ML-r²SCAN+rVV10 with HSE06 band edges gives GdTaO4(001)/RuSi(110) (remark: 4f levels left out) a valence band offset Ev(GdTaO4) − Ev(RuSi) of -3.98 eV. ML-HSE06 with spin-orbit coupling gives Cs5NbS4Br2 (Amm2) an estimated Eg of 3.63 eV.